Estimates, from a fitted model

ML-estimated atomic volume [Å³ per atom]:
SrIn4Ni 23.4
NaCuAs 19.60
RbFeBr4 (P4/mbm, no. 127) 33.8
PdP2H14C5O2F4 10.10
Cs6NiCl8 36.3
KCoAg3C9N7 17.91
BaBeSnO4 13.85
CsB3H2Br2O5 16.18
BaCr2Be2O6 11.18
Hf4Mg3 22.5
KTiF6 15.00
Y5GaNi5 19.64
SmAgP4O12 13.30
NaH3AuO6F5 11.96
KHgSnS3 27.6
ZrI4 41.2
Ag3ClS3Te 23.7
Zn5TlInTe8 (F-43m) 30.3
PrVH2I4O15 14.19
SmSc2BrO4 15.48
Co3H16As2O16 8.58
Ag3LiMo2H12O14 10.62
SrLu2O4 14.02
InBa6FO7 19.68
RbNaZn2O3 14.75
VRu7 13.62
Rb2Ta3Cl9 25.8
Gd2I3N 32.0
LiCrP2S6 20.6
PbFe2O4 14.20
H3WNO3 11.13
Cs2Zn2W3O12 17.37